Estimates for ideal, clean interfaces

Compound	Functional	Remark	Work of separation [J/m²]
P42/mnm GeO2(110) on R-3m BaTiF6(11-20)	ML-r2SCAN+rVV10	-	1
hexagonal NbSe2(0001) deposited on cubic ThN(111)	ML-r2SCAN+rVV10	-	2.56
trigonal GeO2(10-11) deposited on orthorhombic Sr3GeO(010)	ML-r2SCAN+rVV10	-	2.81
cubic Fe4N(111) deposited on cubic LaZn(110)	ML-r2SCAN+rVV10	-	2.94
orthorhombic BaAg2(011) deposited on cubic FeNi3(100)	ML-r2SCAN+rVV10	-	2.14
Ru(0001) bonded to brookite-structured TiO2(001)	ML-r2SCAN+rVV10	this method failed a lab check: a work of adhesion's change between two substrates	1.53
hexagonal TiSe(10-10) deposited on β-Ta2N(11-2-1)	ML-r2SCAN+rVV10	-	2.23
P63/mmc Ti2GaN(10-10) on P63/mmc Co(0001)	ML-r2SCAN+rVV10	-	2.54
Pm-3n V3Sn(100) on Fm-3m TmN(100)	ML-r2SCAN+rVV10	this method failed a lab check: work of separation	2.9
hexagonal Dy(10-10) deposited on SiO2(101) [P43212]	ML-r2SCAN+rVV10	this method failed a lab check: work of separation	3.09
I4/mcm Ni2B(101) on Pnma NiSi(011)	ML-r2SCAN+rVV10	-	4.33
orthorhombic Ru2Si(001) deposited on orthorhombic VB(111)	ML-r2SCAN+rVV10	-	4.73
hexagonal ZnO(11-20) deposited on cubic CuCl(110)	ML-r2SCAN+rVV10	-	0.59
hexagonal PdTe(0001) deposited on cubic Th3P4(110)	ML-r2SCAN+rVV10	this method failed a lab check: work of separation	2.07
Al3Sc(111) bonded to ZnTiO3(0001)	ML-r2SCAN+rVV10	this method failed a lab check: a work of adhesion's change between two substrates	1.28
cubic ZnS(110) deposited on orthorhombic Ba2ZnBi2(011)	ML-r2SCAN+rVV10	-	0.65
cubic Laves phase HfMo2(110) deposited on cubic InSb(110)	ML-r2SCAN+rVV10	this method failed a lab check: work of separation	2.62
tetragonal TiGa3(101) deposited on hexagonal MnSb(10-10)	ML-r2SCAN+rVV10	-	1.94
TiN(001) on Ti-ended CaTiO3(010) (orthorhombic perovskite structure)	ML-r2SCAN+rVV10	this method failed a lab check: a work of adhesion's change between two substrates	2.15
tetragonal Co2B(101) deposited on trigonal NiTe2(0001)	ML-r2SCAN+rVV10	-	1.89
I41md NbAs(001) on Pnma LaBO3(101)	ML-r2SCAN+rVV10	this method failed a lab check: work of separation	1.05
hexagonal GaS(0001) deposited on tetragonal Cs2HgO2(110)	ML-r2SCAN+rVV10	-	0.25
tetragonal W2B(211) deposited on cubic ScPt3(100)	ML-r2SCAN+rVV10	-	4.82
monoclinic TaTe2(20-1) deposited on hexagonal WC(10-11)	ML-r2SCAN+rVV10	-	1.35
hexagonal close-packed Os(0001) deposited on cubic ZnAl2O4(111)	ML-r2SCAN+rVV10	this method failed a lab check: work of separation	2.93
hexagonal WB2(0001) deposited on cubic YIr2(111)	ML-r2SCAN+rVV10	-	4.63
TiO2(110) [P42/mnm] deposited on half-Heusler ZrCoBi(110)	ML-r2SCAN+rVV10	-	2.02
hexagonal Ru(10-10) deposited on orthorhombic BiInO3(110)	ML-r2SCAN+rVV10	this method failed a lab check: work of separation	1.74
cubic Ba3SnO(110) deposited on cubic KMgF3(100)	ML-r2SCAN+rVV10	this method failed a lab check: work of separation	0.44
P4/mmm PdHg(110) on P-3m1 HfTe2(0001)	ML-r2SCAN+rVV10	-	0.69
Fm-3m HfN(100) on P2/c ScNbO4(010)	ML-r2SCAN+rVV10	this method failed a lab check: work of separation	1.83
pyrochlore Bi2Ir2O7(111) deposited on rhombohedral RbNdO2(0001)	ML-r2SCAN+rVV10	this method failed a lab check: work of separation	0.96